Estimates, from a fitted model

# ML-estimated highest phonon frequency [cm⁻¹]; ML-estimated bulk modulus K [GPa]; ML-estimated thermal conductivity κ [W/(m K)]; ML-estimated formation energy [eV/atom]
V3P3S7: 540 43.1 4.1 -0.76
Li3Ni1.7Zn0.3SbO6: 700 125 3.2 -1.85
SrH$_{2}$O$_{2}$: 3900 31.8 8 -2.01
BiC$_{3}$O$_{6}$: 1800 25.3 2.2 -1.23
Na3LuB2O6: 1300 78 2.2 -2.76
Cu0.85Ni0.15S: 380 88 3.2 -0.30
GdAsS$_{4}$: 450 42.5 1.9 -1.02
Te$_{4}$PdRh: 210 64 17 -0.35
Sn$_{2}$Tb$_{3}$K$_{9}$Br$_{20}$Cl$_{2}$: 220 15.3 0.34 -1.85
IrCuOBr$_{4}$: 640 22.0 1.2 -0.52
SnBaLa$_{2}$O$_{6}$: 660 121 2.2 -3.15
Zr$_{0.4}$Hf$_{0.6}$SiO$_{4}$: 1000 237 10 -3.54
RuPd6: 220 200 45 0.05
EuCsO$_{2}$: 440 70 2.6 -2.72
HfS$_{0.85}$Se$_{1.15}$ (P$\bar{3}$m1, #164): 310 37.3 5.7 -1.62
Cs2ZnRbSn6N6: 670 43.9 1.6 -0.15
TiP2 (Pnma): 450 151 12 -0.87
scandium sesquiselenide (Sc$_{2}$Se$_{3}$): 280 56 2.9 -1.91
PtNb (I4$_{1}$md, #109): 210 247 41 -0.62
LaPd$_{0.6}$Rh$_{0.4}$Ge$_{3}$: 260 96 18 -0.75
GeTe$_{4}$Sn: 220 23.5 0.9 -0.18
Te$_{0.7}$Mo$_{0.3}$O$_{0.98}$: 700 33.0 2.7 -1.14
NaSbV$_{2}$S$_{7}$: 480 24.1 1.1 -0.78
PdCs$_{2}$B$_{2}$: 1100 21.5 2.7 -0.07